Surrogate-model predictions for known or invented materials (not calculations).

crystal; symmetry; system; theory; remark; result
rhombohedral GaO3Y; R-3c, no. 167; -; ML-DFT-HSE06; -; refractive index 2.00
orthorhombic B10PdTh2; Pbam, no. 55; -; ML-DFT-r2SCAN; -; wavelength (dip in reflectance) 482 nm
Ba4MnTi3(BO3)8; R-3c; -; ML-r2SCAN+rVV10 shifted to the HSE06 gap; -; direct absorption at 589 nm 0.0 per μm
Mn2Ni3BiP; P-3m1; -; ML-DFT-r2SCAN; -; highest phonon frequency 363 cm-1
orthorhombic Cu2GeMgS2Te2; Fmm2, no. 42; -; ML-r2SCAN+rVV10; -; cohesive energy 3.63 eV/atom
monoclinic CH3Cl3S; P21/c, no. 14; -; ML-r2SCAN+rVV10; -; gap slope with pressure -45 meV/GPa
tetragonal Br5Cs2HfI; I4mm, no. 107; T/K = 300; ML-r2SCAN+rVV10; -; four phonon percent of heat carrying phonons scattering 20.6
monoclinic B10Cr2Li2Zr; C2/m, no. 12; -; ML-DFT-r2SCAN; -; rms Fermi velocity 2.98 ×10⁵ m/s
monoclinic Ac2LiO6Ru; P21/c, no. 14; -; ML-r2SCAN shifted to the HSE06 gap; -; onset of direct absorption at 1 per μm 2.70 eV
orthorhombic Pt3Rh2Sb3; Pmmm, no. 47; -; ML-DFT-r2SCAN; -; states at Fermi level with spin-orbit coupling 0.516 per eV per atom
AgMgCrF6; P-31c; -; ML-r2SCAN+U; -; highest longitudinal phonon frequency at gamma 598 cm-1
NaIr5Zn2Al2As; I4/mmm; -; ML-DFT-r2SCAN; -; cohesive energy with spin-orbit coupling 4.63 eV/atom
Ge(PtO3)2; P21/c; at 300 K; ML-DFT-r2SCAN; -; isochoric heat capacity 2.83 MJ/(m³ K)
triclinic C7H10AgClN2O4; P-1, no. 2; -; ML-r2SCAN+rVV10; -; predicted least direct gap 3.20 eV
tetragonal Hf2O6Zr; P42/mnm, no. 136; T/K = 300; ML-DFT-r2SCAN; -; frequency below which heat is carried (90%) 210 cm-1
tetragonal Mg2P4SiSn; I-4, no. 82; Zn-on-Mg substitution, in the growth regime where the defect forms most readily; ML-r2SCAN with HSE06 band edges; further charges may be stable; formation energy with Fermi level at valence band top (charge -1) 3.20 eV